Surrogate-model predictions

| Crystal | Symmetry | Case | Theory | Remark | Result |
|---|---|---|---|---|---|
| cuprite Cu2O | - | substitutional Sn on the Cu sublattice paired with an Y_Cu substitution | surrogate HSE06 | shallow levels aren't counted | +3/+2 level, VBM-referenced 0.52 eV |
| monoclinic HfO2 | - | complex of F on the O site and a C interstitial | ML-estimated HSE06 | - | binding energy of the complex formed via F_O(+1) + C_i(-2) → F_O–C_i(-1) 0.98 eV |
| h-BN | - | C on the N sublattice with one Se atom in place of a host N atom as its nearest neighbour | ML-predicted HSE06 | shallow levels aren't counted | (+1/0) level measured from the valence band maximum 1.32 eV |
| CaF2 | - | K substituting Ca and migrating via a Ca vacancy in charge state -3, fluorite-type | ML-r2SCAN | - | migration barrier 2.36 eV |
| beta-Ga2O3 | C2/m | complex of an As_O substitution and a H atom at an interstitial site | ML-predicted HSE06 | shallow levels aren't counted | E(+2/0) − E_VBM 2.02 eV |
| c-Si | - | N on Si's site next to interstitial Si | ML-estimated HSE06 | - | pair binding energy (N_Si(0) + Si_i(+1) → N_Si–Si_i(+1)) 3.59 eV |
| α-Al2O3 | R-3c | substitutional B on the Al sublattice paired with Fe substituting for Al | estimated HSE06 | - | defect-pair binding energy for B_Al(0) + Fe_Al(+1) → B_Al–Fe_Al(+1) 0.59 eV |
| gallium antimonide GaSb | - | complex of the O interstitial and the vanadium interstitial | ML-estimated HSE | - | binding energy ((O_{i}–vanadium_{i})× formed from O_{i}× + vanadium_{i}×, positive if bound) 0.37 eV |
| α-quartz SiO2 | - | nearest-neighbour pair of the Sb-on-Si substitution and the C_O substitutional defect | ML-HSE06 | - | fixed-charge binding energy (q = +3) -0.22 eV |
| α-GaN | - | B substituting for Ga immediately neighbouring a single Ba atom replacing Ga | ML-estimated HSE06 | - | binding energy of the complex formed via B_Ga(0) + Ba_Ga(-1) → B_Ga–Ba_Ga(-1) 0.82 eV |
| bixbyite Sc2O3 | - | Ge-on-Sc substitution directly beside a single Zn atom replacing Sc | ML-HSE06 | shallow levels aren't counted | ε(0/-2) − E_V 4.21 eV |
| C | Fd-3m | Be_C-Lu_C complex | ML-estimated HSE06 | shallow levels aren't counted | ε(+2/+1) referenced to the valence band edge 0.13 eV |
| InGaZnO4 | P2/m | La on In's site next to P on Ga's site, an ordered alloy | estimated HSE06 | - | binding energy for La_In(0) + P_Ga(0) → La_In–P_Ga(0) 0.25 eV |
| wurtzite BeO | P63mc | Ta at a site normally held by Be as a nearest neighbour of a single S atom replacing O | estimated HSE06 | shallow levels aren't counted | thermodynamic -3/-4 level above the valence band 9.55 eV |
| BAs | - | +2 state of interstitially diffusing Ge, zinc-blende | surrogate r2SCAN | - | hopping barrier for long-range diffusion 1.8 eV |
| quartz-type GeO2 | - | Ti at a site normally held by Ge immediately neighbouring N on the O sublattice | ML-predicted HSE06 | shallow levels aren't counted | thermodynamic charge transition level (+3/+2) from the valence band 0.69 eV |